Compound, Symmetry, System, Functional, Remark, Result
Cd2TeSe, C2221, -, ML-DD-r2SCANH with spin-orbit coupling, -, estimated energy gap 1.52 eV
rhombohedral Li₂PtN₆, "R-3m, #166", -, ML-DFT-HSE06, -, low-frequency dielectric constant 10.6
a-Cr₄₀Ga₁₀Se₅₀, -, -, ML-r2SCAN+D3, a learned potential made the glass, energy of formation per atom -0.85 eV/atom
Y2ZnPo4, Pnma, "neutral Y vacancy, Y-rich", ML-r2SCAN+rVV10, -, formation energy E_f 5.41 eV